Machine-learning estimates, not calculations

With ML-predicted HSE06, we obtain for a W–As defect pair (W(Hf)–As(O)) in monoclinic HfO2 (P21/c) a pair binding energy for As(O)^{-} + W(Hf)^{-} → (As(O)–W(Hf))^{2-} (positive if bound) of 0.76 eV.
With ML-HSE06, we obtain for an Au–Al defect pair (Au(Si)–Al(Si)) in diamond cubic Si (Fd-3m) a pair binding energy for Al(Si)^{-} + Au(Si)^{-} → (Al(Si)–Au(Si))^{2-} (positive if bound) of 0.31 eV.
With estimated HSE06, we obtain for a P–Ge defect pair (P(Si)–Ge(Si)) in α-quartz SiO2 (P3221) a pair binding energy for Ge(Si)^{0} + P(Si)^{+} → (Ge(Si)–P(Si))^{+} (positive if bound) of 0.09 eV.
Calculations on a Cl–Cd defect pair (Cl(O)–Cd(Al)) in sapphire (Al2O3) with estimated HSE06 yield a pair binding energy for Cd(Al)^{-} + Cl(O)^{-} → (Cd(Al)–Cl(O))^{2-} (positive if bound) of 0.35 eV.